Neural-network predictions for possibly hypothetical materials (not simulated directly)

With ML-r2SCAN+rVV10, we obtain for non-crystalline 72Ta2O5·17Ga2O3·11Al2O3 (remark: a learned potential made the glass) a formation energy of -2.90 eV/atom.
With ML-r2SCAN+rVV10, we obtain for triclinic NiIn2Te4 in P1 a bulk elastic modulus of 30.1 GPa.
With ML-HSE06 with spin-orbit coupling where it matters, averaged at 300 K, over all directions, we obtain for Ag2Al2Se3S in C2 a direction-averaged hole mass from HSE06 of 1.12 mₑ.
Calculations on monolayer HfSe2 on 1T-TaSe2 with ML-r2SCAN+rVV10 yield an unrelaxed interfacial cleavage energy of 0.26 J/m².
With ML-DFT-r2SCAN, we obtain for La2Cu4Te3Pd4Pt in Pmmn an electrical resistivity at 300 K of 55 micro-ohm cm.
With ML-r2SCAN+U, we obtain for monoclinic Zn15SrCu8O24 in C2 a formation energy of -1.39 eV/atom.
Calculations on the (001) surface of orthorhombic TlRh2O4 in Pnma with ML-DFT-r2SCAN yield a surface formation energy of 0.73 J/m².
Calculations on substitutional N on the O site (N_{O}) in trigonal AlGeO3 in P-31m with ML-r2SCAN with HSE06 band edges (remark: further charges may be stable) yield a (0/-1) CTL above the VBM of 2.49 eV.
With ML-DFT-r2SCAN, we obtain for orthorhombic Ta3Bi8Mo3 in Pmmm a bulk elastic modulus of 35.5 GPa.
Calculations on triclinic Hg2RuBr8 in P-1 with ML-r2SCAN+rVV10 yield a hole eff. mass of 4.2 mₑ.
Calculations on the (10-12) surface of hexagonal Hf3PbC2 in P63/mmc with ML-DFT-r2SCAN yield a surface formation energy of 1.91 J/m².
Calculations on diffusion of interstitial Ba in orthorhombic BaNa4HfTi5O15 in Pnma (ion charge: 2, path: the easiest) with ML-HSE06 on a learned potential's paths yield a migration barrier of 1.34 eV.